In addition, the ML-estimated band gap of Mg0.75Sr2.25Sb2 is 1.62 electron volts.